Estimates for ideal, clean interfaces

tetragonal Co2B(110)/cubic TiC(100) by ML-estimated r2SCAN+rVV10 -> work of interfacial separation 3.56 J/m^2
cubic Cu(110)/orthorhombic HfGe2(021) by ML-estimated r2SCAN+rVV10 -> work of interfacial separation 2.63 J/m^2
hexagonal Y5Ge3(0001)/cubic Ni(111) by ML-estimated r2SCAN+rVV10 -> work of interfacial separation 3.07 J/m^2
Be(0001) on top of BaWO4(101) by ML-estimated r2SCAN+rVV10 (remark: this method failed a lab check: a work of adhesion's change between two substrates) -> work of separation (WoS) 0.44 J/m^2